Machine-learning estimates, not calculations

estimated HSE06 predicts that Cl in interstitial configuration in charge state +1 in hexagonal La2O3 has a kinetic barrier to long-range diffusion of 1.4 eV.
estimated HSE06 predicts that vacancy-mediated Hf_C (V_C partner) in the -2 charge state in SiC (3C) has a rate-limiting migration barrier of 4.86 eV.
ML-predicted r2SCAN gives interstitial S diffusion in ZrO2 in P42/nmc (tetragonal, charge -2) a rate-limiting migration barrier of 1.26 eV.
ML-predicted r2SCAN predicts that Nb_Al + V_Al complex, q = -2 in α-Al2O3 has a migration barrier of 2.67 eV.
ML-predicted r2SCAN predicts that the +1 state of In_i in rutile GeO2 has a rate-limiting migration barrier of 0.67 eV.
estimated r2SCAN gives the +2 state of N atom at an interstitial site in InP in F-43m (zinc-blende) an activation energy for migration of 1.54 eV.
estimated r2SCAN predicts that beryllium migration by the vacancy mechanism in Si in Fd-3m (diamond-cubic, on Si's site, paired with a vacancy of Si, charge -1) has a migration energy of 1.67 eV.
ML-predicted r2SCAN predicts that the +2 state of Pt in interstitial configuration in zinc-blende GaP has a migration energy of 1 eV.
estimated HSE06 predicts that Cl migration by the vacancy mechanism in Y2O3 in Ia-3 (bixbyite, on O's site, paired with a vacancy of O, charge +1) has a migration energy of 2.91 eV.
estimated r2SCAN gives the +3 state of Br_O + V_O complex in SnO2 (rutile) an energy barrier for diffusion (excluding formation) of 2.23 eV.
estimated HSE06 predicts that In(i) [+3] in ZnO (wurtzite) has an activation energy for migration of 1.14 eV.
estimated HSE06 predicts that migration of interstitial I in InGaZnO4 in P2/m (ordered crystalline, charge +3) has a migration barrier of 1.4 eV.
ML-estimated r2SCAN predicts that interstitial Fe diffusion in Ga2O3 in C2/m (β-phase, charge 0) has an activation energy for migration of 0.18 eV.
ML-estimated r2SCAN gives Be_B–V_B pair carrying total charge -4 in BN in F-43m (zinc-blende) a rate-limiting migration barrier of 3 eV.
ML-estimated r2SCAN predicts that Mo_int with charge +2 in GaSb in F-43m (zinc-blende) has a long-range migration barrier of 1.06 eV.
ML-HSE06 predicts that interstitial Be diffusion in Sc2O3 in Ia-3 (bixbyite, charge +2) has a hopping barrier for long-range diffusion of 1.9 eV.